Neural-network predictions for known or invented materials (not simulated directly).

| Formula | Space group | Theory | Refractive index nc at 589 nm |
|---|---|---|---|
| MgSnP14 | Pnma | ML-r2SCAN shifted to the HSE06 gap | 3.49 |
| KCdBrCl2 | Cmcm | ML-r2SCAN+rVV10 shifted to the HSE06 gap | 1.83 |
| Cs2SrPa2O7 | I4/mmm | ML-r2SCAN shifted to the HSE06 gap with spin–orbit coupling | 1.92 |
| MnTi2VO8 | Cmmm | ML-r2SCAN+U shifted to the HSE06 gap | 2.93 |
| Y2Mg3Ta2O11 | I4/mmm | ML-r2SCAN shifted to the HSE06 gap | 1.96 |
| LaLu2ScS6 | C2/c | ML-r2SCAN+rVV10 shifted to the HSE06 gap | 2.59 |
| Li2PuBr6 | R-3 | ML-r2SCAN+rVV10 shifted to the HSE06 gap | 2.07 |
| MgTa2O6 | Pbcn | ML-r2SCAN+U shifted to the HSE06 gap | 2.08 |